Machine-learning estimates, not calculations

ML-HSE06 predicts that one P atom in place of a host Zn atom directly beside Sr on the In sublattice in InGaZnO4 (P2/m) (an ordered alloy) has a pair binding energy at total charge +2 of 1.11 eV.
ML-estimated HSE06 predicts that the 1NN complex of As occupying one Hf site with As at a site normally held by Hf in m-HfO2 has a binding energy (positive if they attract) (Fermi level at the host's own trapped hole's level) of 0.28 eV.